Predictions of a model fitted to DFT for real and hypothetical materials:

ML-r²SCAN+rVV10 gives a Li2S (111)/BeSe (100) junction, coincidence cell 2 (remark: this method failed a lab check) a work of separation of 0.89 J/m².

ML-DFT-r2SCAN predicts that Ca4RuPd3 (space group Pmm2) has an estimated band gap of 0.00 eV.

ML-DFT-r2SCAN gives a largely disordered ScRu gate on amorphous HfO2 (remark: a learned potential made the glass) a unrelaxed work of separation of 4.36 J/m².

ML-r²SCAN and r²SCAN+rVV10 gives Ba3GaTe4Cl (space group Pnma) an electronic permittivity of 5.96.

ML-r²SCAN+rVV10 with HSE06 band edges gives monolayer BiOCl/Sn (100) (remark: this method failed a lab check) an electron barrier of -0.23 eV.

ML-DFT-r2SCAN predicts that ScTa2Al2W31 (space group Imm2) has an energy of formation of -0.01 eV/atom.

ML-r²SCAN+U gives Ba2Cr2O5 (space group Ima2) (for T = 300 K) an isotopically pure lattice thermal conductivity of 3.4 W/(m K).

ML-r²SCAN+rVV10 with HSE06 band edges gives ScPt (111)/CaTiO3 (100) (remark: this method failed a lab check) an electron barrier of 0.21 eV.